Rough figures, taken from calculations and perturbed at random.

The approximate r²SCAN+rVV10 data give the unrelaxed work of separation for single-layer antimonene in contact with NbN(100) (remark: the sheet didn't stay whole) as about 1.44 J/m².
Approximate DFT-r2SCAN predicts the unrelaxed work of separation for a largely disordered TiTl electrode on amorphous Al2O3, with 4.5 interfacial O atoms per nm² (remark: a learned potential made the glass) to be 2.8 J/m².
With the approximate r²SCAN+rVV10 functional, the unrelaxed work of separation for single-layer MoSSe (S side down) in contact with Cu(100) works out to 1.33 J/m².
This section concerns a crystalline Mo3AlC4 electrode on amorphous HfO2, with 7 interfacial O atoms per nm² (remark: a learned potential made the glass), whose unrelaxed work of separation in approximate DFT-r2SCAN is 3.30 J/m².
For single-layer α-In2Se3 (octahedral In down) in contact with Sn(100), the approximate r²SCAN+rVV10 unrelaxed work of separation is about 0.4 J/m².
Our approximate DFT-r2SCAN estimate of the unrelaxed work of separation for a crystalline Ti3ZrC4 electrode on amorphous HfO2 (remark: a learned potential made the glass) is about 1.85 J/m².
Note that the approximate DFT-r2SCAN unrelaxed work of separation for a crystalline Ta3MoN4 electrode on amorphous HfSiO4 (remark: a learned potential made the glass) is 0.7 J/m².
Evaluating the unrelaxed work of separation for crystalline PdRe on amorphous ZrO2 (remark: a learned potential made the glass) with approximate DFT-r2SCAN gives 1.69 J/m².
What does approximate DFT-r2SCAN give for the unrelaxed work of separation of largely disordered Al3Y on amorphous HfO2 with 7 O/nm² between them (remark: a learned potential made the glass)? 3.40 J/m².
Approximate DFT-r2SCAN | a largely disordered BaRe electrode on amorphous HfO2 (remark: a learned potential made the glass) | unrelaxed work of separation | about 2.4 J/m²
Within the approximate r²SCAN+rVV10 approximation, the unrelaxed work of separation for monolayer PtSe2 on Al(110) takes the value about 0.89 J/m².
With exchange and correlation described by approximate DFT-r2SCAN, the unrelaxed work of separation for crystalline Ti3ZrC4 on amorphous Al2O3 (remark: a learned potential made the glass) is about 1.77 J/m².
